All results below come from a machine-learned surrogate that estimates what the named method would give; none is a calculation or measurement. Some random noise has been added.

In estimated r2SCAN, the interfacial dopant segregation energy associated with In occupying one Ge site at the interface that Ge(111) forms with Be (remark: an idealized interface) is 0.0 eV.
For reference, the estimated r2SCAN segregation energy per atom (most stable interface position minus a position inside the semiconductor) for an extra Sc atom between lattice sites at the buried interface of PtZn (relaxed from COD 1522602)-covered Si(001) (remark: an idealized interface) is -2.1 eV.
Going by estimated r2SCAN, the dopant segregation energy (best interface site relative to the semiconductor interior, negative if the interface is preferred) for interstitial Fe where Ag meets Ge(001) (remark: an idealized interface) should be -1.6 eV.
At the estimated r2SCAN level, the interfacial segregation energy for Al occupying one Si site at the interface that Si(110) forms with NbGe2 (CrSi2 type) (remark: an idealized interface) is -1.6 eV.
Density functional theory with estimated r2SCAN puts the segregation energy (minimum dopant energy over interface sites minus its energy within the semiconductor) for the Ti_i defect at the interface of Si(111) with an overlayer of Ga (remark: an idealized interface) at -2.26 eV.
With exchange and correlation described by estimated r2SCAN, the segregation energy (minimum dopant energy over interface sites minus its energy within the semiconductor) for Cr at an interstitial site placed at the Pb-on-Si(111) interface (remark: an idealized interface) is -0.56 eV.
